These calculated values have been blurred a little, so none is exact

Within approximate HSE06, an Al atom occupying a Hf site in polar orthorhombic HfO2 (remark: the host may rearrange around Al_Hf(+1)) is found to have a thermodynamic charge transition level (+1/0) from the valence band of 0.46 eV.
Within approximate HSE06, Li on the Ga sublattice and Sn on the Ga sublattice side by side in beta-Ga2O3 is found to have a +1/0 thermodynamic level (from VBM) of 1.09 eV.
Substitutional C on the Si site as a nearest neighbour of the Cl-on-C substitution in 4H-SiC was studied in approximate HSE06 (remark: C_Si–Cl_C can rearrange into a lower defect), where its transition level above valence band (+2/+1) equals 2.07 eV.